Estimates, from a fitted model

# ML-estimated coefficient of thermal conductivity [W/m·K]; ML-estimated ΔH_f [eV per atom]
Ce<sub>0.79</sub>Sm<sub>0.21</sub>O<sub>1.85</sub> = 6.0, -3.8
Ca<sub>3.42</sub>Gd<sub>0.58</sub>Bi<sub>3</sub> = 1.22, -1.0
HfNiSb = 11.0, -0.67
CsTlI2 = 0.372, -1.2
Sr3RuN3 = 2.34, -0.74
Nd<sub>0.6</sub>Ce<sub>0.4</sub>B<sub>6</sub> = 50, -0.52
Hg<sub>0.96</sub>Cd<sub>0.04</sub>Te = 1.25, -0.17
GeTa<sub>2</sub>H<sub>14</sub>Ba<sub>5</sub>O<sub>2</sub>F<sub>4</sub> = 1.17, -1.4
Dy<sub>5</sub>Mn<sub>2</sub>Ga<sub>2</sub>Sb<sub>7</sub> = 3.06, -0.9
GdPd<sub>3</sub>Se<sub>4</sub> = 4.98, -0.9
CeSbS<sub>2</sub>O = 0.91, -1.9
BeYAgAs2 = 2.67, -0.73
Al<sub>2</sub>GeO<sub>4</sub> = 4.31, -2.8
RbSn<sub>2</sub>Cl<sub>5</sub> = 0.57, -1.4
V<sub>1.13</sub>Se<sub>1.1</sub>Te<sub>0.9</sub> = 2.00, -0.64
GeSnO<sub>4</sub> = 36.9, -2.0
MgSiN2Ti0.0006Tm0.0194O0.03 = 16.3, -1.4
CeFe4Ge12 = 2.79, -0.22
TbAs<sub>4</sub>HO<sub>12</sub> = 3.27, -1.8
Sc<sub>3</sub>Al<sub>5</sub>O<sub>12</sub> = 10.8, -3.6
TlGaTe<sub>3</sub> = 0.55, -0.33
Li<sub>5</sub>Yb<sub>3</sub>HfF<sub>18</sub> = 2.40, -3.9
Na<sub>0.95</sub>InAg<sub>0.05</sub>Se<sub>2</sub> [Pna2<sub>1</sub>] = 1.00, -0.9
LaAsSe = 1.84, -1.7
Sc<sub>1.2</sub>Yb<sub>0.8</sub>Ti<sub>2</sub>O<sub>7</sub> = 2.77, -3.6
Ba<sub>2</sub>SnTe<sub>4</sub> [P2<sub>1</sub>/m] = 0.65, -1.2
TlSe0.97S0.03 = 0.414, -0.29
Na2S5MoO19 = 2.06, -1.6
AlCuS<sub>4</sub> = 2.63, -0.64
PrFe<sub>0.6</sub>Ru<sub>0.4</sub>AsO = 2.73, -1.9
MgBi = 16.2, -0.27
LiYSe<sub>2</sub> = 2.56, -1.9